Q: What does ML-r2SCAN on a learned potential's paths give for Ba vacancy diffusion in Ba2AlNbO6 in #225 (ion charge: 2, path: the easiest)?
A: The migration barrier is 4.68 eV.

Task: estimate the ML-r2SCAN on a learned potential's paths result for Sc migration by the vacancy mechanism in Sc2O3 in Ia-3 (charge: 3, path: the easiest).
Answer: migration barrier 2.32 eV

Task: estimate the ML-r2SCAN on a learned potential's paths result for Ge hopping between interstitial positions in Y8AlFeNi4Ge8 in #119 (path: the easiest).
Answer: migration barrier 0.82 eV

Q: What does ML-r2SCAN on a learned potential's paths give for Ni migration by the vacancy mechanism in Ni in Fm-3m (path: the easiest)?
A: The migration barrier is 1.19 eV.

Q: What does ML-r2SCAN on a learned potential's paths give for O vacancy diffusion in Ba3GaO5 in #140 (path: the easiest)?
A: The migration barrier is 0.81 eV.

Task: estimate the ML-r2SCAN+rVV10 on a learned potential's paths result for Mg hopping between interstitial positions in MgTe in #121 (ion charge: 2, path: the easiest).
Answer: migration barrier 0.55 eV

Task: estimate the ML-r2SCAN on a learned potential's paths result for B vacancy diffusion in Ta12Ni3B in #164 (path: the easiest).
Answer: migration barrier 3.18 eV

Q: What does ML-HSE06 on a learned potential's paths give for O vacancy diffusion in C2HO2Br3 in #15 (ion charge: -2, path: the easiest)?
A: The migration barrier is 0.74 eV.

Task: estimate the ML-r2SCAN on a learned potential's paths result for Sr migration by the vacancy mechanism in Sr6ZrO8 in Fm-3m (charge: 2, path: the easiest).
Answer: migration barrier 1.07 eV

Q: What does ML-HSE06 on a learned potential's paths give for Zn vacancy diffusion in ZnZrO3 in #148 (ion charge: 2, path: the easiest)?
A: The migration barrier is 0.99 eV.

Task: estimate the ML-r2SCAN+rVV10 on a learned potential's paths result for S hopping between interstitial positions in MgMnS2 in #26 (path: the easiest).
Answer: migration barrier 0.63 eV

Q: What does ML-r2SCAN on a learned potential's paths give for La migration by the vacancy mechanism in La3RuPd2Sn3 in P-62m (path: the easiest)?
A: The migration barrier is 1.70 eV.

Q: What does ML-r2SCAN on a learned potential's paths give for Al vacancy diffusion in YAl3 in #139 (path: the easiest)?
A: The migration barrier is 0.71 eV.

Q: What does ML-r2SCAN on a learned potential's paths give for Ag vacancy diffusion in Cu7Ag in #139 (path: the easiest)?
A: The migration barrier is 0.84 eV.

Task: estimate the ML-r2SCAN+rVV10 on a learned potential's paths result for Ca vacancy diffusion in CaY2HfSe6 in #5 (ion charge: 2, path: the easiest).
Answer: migration barrier 1.47 eV

Task: estimate the ML-r2SCAN on a learned potential's paths result for O migration by the vacancy mechanism in BaPb4O6 in P4/mmm (path: the easiest).
Answer: migration barrier 0.56 eV

Task: estimate the ML-HSE06 on a learned potential's paths result for O migration by the vacancy mechanism in Y7ScO12 in C2/c (charge: -2, path: the easiest).
Answer: migration barrier 0.98 eV

Task: estimate the ML-r2SCAN on a learned potential's paths result for Zn hopping between interstitial positions in CdZn4Te5 in #119 (ion charge: 2, path: the easiest).
Answer: migration barrier 0.55 eV

Task: estimate the ML-HSE06 on a learned potential's paths result for S hopping between interstitial positions in AgAuS4 in #13 (path: the easiest).
Answer: migration barrier 0.64 eV

Task: estimate the ML-HSE06 on a learned potential's paths result for La vacancy diffusion in La2As3O9 in #2 (ion charge: 2, path: the easiest).
Answer: migration barrier 2.10 eV

Task: estimate the ML-r2SCAN on a learned potential's paths result for N vacancy diffusion in Sc2Zr4N3 in #136 (path: the easiest).
Answer: migration barrier 2.78 eV

Task: estimate the ML-HSE06 on a learned potential's paths result for Ba hopping between interstitial positions in BaSn4O9 in #150 (ion charge: 2, path: the easiest).
Answer: migration barrier 0.95 eV

Q: What does ML-r2SCAN on a learned potential's paths give for O vacancy diffusion in Li3MgCu3O8 in #123 (path: the easiest)?
A: The migration barrier is 0.94 eV.

Task: estimate the ML-HSE06 on a learned potential's paths result for Mn vacancy diffusion in MnTe in #225 (ion charge: 2, path: the easiest).
Answer: migration barrier 0.80 eV

Q: What does ML-HSE06 on a learned potential's paths give for Ca vacancy diffusion in Ca2Zr7O16 in #148 (ion charge: 2, path: the easiest)?
A: The migration barrier is 1.30 eV.

Q: What does ML-r2SCAN on a learned potential's paths give for O migration by the vacancy mechanism in HfPb3O8 in I-42m (charge: -2, path: the easiest)?
A: The migration barrier is 0.49 eV.

Task: estimate the ML-HSE06 on a learned potential's paths result for Re hopping between interstitial positions in Re in #225 (path: the easiest).
Answer: migration barrier 0.49 eV

Task: estimate the ML-r2SCAN+rVV10 on a learned potential's paths result for S hopping between interstitial positions in AgScS2 in #62 (path: the easiest).
Answer: migration barrier 0.47 eV

Q: What does ML-r2SCAN+U on a learned potential's paths give for Li vacancy diffusion in Li14Mn2O9 in #147 (ion charge: 1, path: the easiest)?
A: The migration barrier is 0.65 eV.

Q: What does ML-r2SCAN on a learned potential's paths give for S hopping between interstitial positions in TiS in #187 (path: the easiest)?
A: The migration barrier is 2.11 eV.

Q: What does ML-HSE06 on a learned potential's paths give for Rb vacancy diffusion in Rb2Mn3S4 in #72 (ion charge: 1, path: the easiest)?
A: The migration barrier is 0.62 eV.

Q: What does ML-r2SCAN on a learned potential's paths give for N vacancy diffusion in Ta2MoN5 in #71 (path: the easiest)?
A: The migration barrier is 1.52 eV.